Predictions of a model fitted to DFT for materials that may not exist (not simulated directly):

When Cs2Sr2BiSb [P4mm] is calculated with ML-r2SCAN+rVV10, the T$_{D}$ derived from the average phonon frequency is 141 K.